Learned estimates of DFT results for materials that may not exist (not first-principles results)

With ML-r2SCAN meta-GGA, we obtain for Ba4Ge3Se10 (P2/c, #13) an energy of formation of -1.37 eV per atom. Calculations on TiN(001) bonded to RuO2(100) (rutile type) with ML-r2SCAN+rVV10 (remark: this method failed a lab check) yield a work of separation of 2.67 J/m². Calculations on amorphous As26Te51Se23 with ML-r2SCAN+rVV10 (remark: a learned potential made the glass) yield a density of 5.20 g/cm³. With ML-r2SCAN+U, we obtain for NaMg2VF8 (Cmmm, #65) a hole mass of 34 m_e.